CdCrO4 (P2/c), at 300 K | ML-r2SCAN+U | lattice component of thermal diffusivity 1.00 mm²/s
Cs2RbCr11S18 (Amm2), temp. 300 K | ML-DFT-r2SCAN | lattice component of thermal diffusivity 2.68 mm²/s
CaI2 (Pnnm), temp. 300 K | ML-r2SCAN+rVV10 | lattice component of thermal diffusivity 1.29 mm²/s
La3HgSbS7 (P63), at 300 K | ML-DFT-r2SCAN | lattice component of thermal diffusivity 0.58 mm²/s
LaNiAl3O7 (Cmme), temp. 300 K | ML-r2SCAN+U | lattice component of thermal diffusivity 1.73 mm²/s
TlHoSe2 (R-3m), temp. 300 K | ML-r2SCAN+rVV10 | lattice component of thermal diffusivity 1.14 mm²/s
AgCuIn2Ge2Se8 (C2/c), at 300 K | ML-DFT-r2SCAN | lattice component of thermal diffusivity 0.44 mm²/s
BaNdFe5Sb3O14 (P21), temp. 300 K | ML-r2SCAN+U | lattice component of thermal diffusivity 0.71 mm²/s
Zn2NiO3 (P-3m1), temp. 300 K | ML-r2SCAN+U | lattice component of thermal diffusivity 2.77 mm²/s
Ba5AlMo2O11 (Pnma), at 300 K | ML-r2SCAN+U | lattice component of thermal diffusivity 0.88 mm²/s
NaNbO3 (R-3), temp. 300 K | ML-DFT-r2SCAN | lattice component of thermal diffusivity 1.95 mm²/s
Ca3Sn4P6 (P-4c2), temp. 300 K | ML-DFT-r2SCAN | lattice component of thermal diffusivity 1.19 mm²/s